At the ML-r2SCAN+rVV10 with HSE06 band edges level, the C(110) (diamond type)–Cu3Au(111) interface shows a Schottky barrier to the conduction band of 4.06 eV.